{"compound": "glassy Hf-Ta-W-O (cation ratio Hf:Ta:W = 86:11:3)", "method": "ML-r²SCAN+rVV10", "remark": "a learned potential made the glass", "bond length averaged over all bonds [Å]": 2.087}